Learned estimates of DFT results for possibly hypothetical materials (not calculations).

crystal, symmetry, method, remark, highest Γ-point phonon frequency [cm^-1]
TiFeBiSrO₆, R3, ML-DFT (r2SCAN), without LO-TO splitting, 752
PuAm6Hf3Sc4O24, R-3, ML-DFT (r2SCAN), without LO-TO splitting, 696
Fe₆In₂Si₃O₁₂F₁₂, Pc, ML-DFT (r2SCAN), without LO-TO splitting, 982
Ag₅Tl₃Cs₂Te₅, Fmm2, ML-DFT (r2SCAN), without LO-TO splitting, 161
BiSnSe, C2/m, ML-r2SCAN+rVV10, without LO-TO splitting, 174
Cr(H₂PO₄)₂·2H₂O, P2₁/c, ML-r2SCAN+U+rVV10, without LO-TO splitting, 3442
SrNdTlO4, P21/c, ML-DFT (r2SCAN), without LO-TO splitting, 571
CsAg2PSe3S, Ama2, ML-DFT (r2SCAN), without LO-TO splitting, 497